Estimated by a model fitted to DFT

estimated HSE06 predicts that Ta on Hf's site next to Ti on Hf's site in HfO2 [Pca21] (remark: shallow levels aren't counted) has a position of the -6/-7 level above the VBM of 6.05 eV.